## Zr2O3S [Pcca]
ML-HSE06 results
predicted energy band gap: 3.1 eV

## Bi2MgS4 [Fd-3m, #227]
ML-DD-r²SCANH with spin-orbit coupling results
predicted energy band gap: 2.0 eV

## Ni7V16O48 [P-1]
ML-HSE06 results
predicted energy band gap: 1.1 eV

## CdTl2As2Te [P3m1, #156]
ML-HSE06 results
predicted energy band gap: 0.0 eV

## CsNaBi2S4 [P21, #4]
ML-HSE06 results
predicted energy band gap: 2.0 eV

## KTlGeTe5 [I4/mcm, #140]
ML-HSE06 results
predicted energy band gap: 0.4 eV

## Bi3O4F [C2]
ML-HSE06 results
predicted energy band gap: 3.5 eV

## RbNa2BO3 [Pmmn, #59]
ML-HSE06 results
predicted energy band gap: 4.8 eV

## Cs4K2Li2CuSb3 [P21, #4]
ML-HSE06 results
predicted energy band gap: 1.5 eV

## Al2GeTe [I-42d, #122]
ML-HSE06+D3 results
predicted energy band gap: 1.6 eV

## Mg2ZnTe2S [P-1, #2]
ML-HSE06+D3 results
predicted energy band gap: 3.0 eV

## Si6O7Cl10 [P21/m]
ML-HSE06 results
predicted energy band gap: 7.0 eV